# Output of a DFT surrogate for materials that may not exist (not calculations)

| Formula | Space group | Theory | Static k value |
|---|---|---|---|
| tetragonal Li$_2$Al$_3$Ag$_9$Te$_{10}$ | I-42d | ML-HSE06 | 9.9 |